According to ML-DFT-r2SCAN, Nb4O (R-3m) has a predicted band gap of 0.00 eV. At the ML-DFT-r2SCAN level, B3Nb5Pd4V (Pnma) shows a predicted band gap of 0.00 eV.